Surrogate-model predictions

{"formula": "antiperovskite Ti₃AlN (110)/tetragonal AgAlS₂ (101) interface", "xc": "ML-estimated r2SCAN+rVV10", "remark": "this method failed a lab check: work of separation", "interfacial work of separation [J/m²]": 2.91}
{"formula": "fcc Th (111)/cubic BaF₂ (110) interface", "xc": "ML-estimated r2SCAN+rVV10", "remark": "this method failed a lab check: work of separation", "interfacial work of separation [J/m²]": 0.68}
{"formula": "AlB2-type YbSi₂ (112̄0)/AlB2-type YSi₂ (112̄0) interface", "xc": "ML-estimated r2SCAN+rVV10", "interfacial work of separation [J/m²]": 1.38}
{"formula": "CuZn (110) on In₂O₃ (112̄0) (corundum structure)", "xc": "ML-estimated r2SCAN+rVV10", "remark": "this method failed a lab check: a work of adhesion's change between two substrates", "interfacial work of separation [J/m²]": 1.3}
{"formula": "rhombohedral MgPdF₆ (011̄2)/Ruddlesden-Popper Ca₃Ti₂O₇ (110) interface", "xc": "ML-estimated r2SCAN+rVV10", "interfacial work of separation [J/m²]": 1.21}
{"formula": "rhombohedral Al₄C₃ (0001)/cubic CsF (100) interface", "xc": "ML-estimated r2SCAN+rVV10", "interfacial work of separation [J/m²]": 0.61}
{"formula": "Pb(001) on Sr2TiO4(001) (K2NiF4 structure)", "xc": "ML-estimated r2SCAN+rVV10", "remark": "this method failed a lab check: a work of adhesion's change between two substrates", "interfacial work of separation [J/m²]": 0.45}
{"formula": "hcp Tl (101̄1)/A15 Cr₃Si (110) interface", "xc": "ML-estimated r2SCAN+rVV10", "interfacial work of separation [J/m²]": 2.38}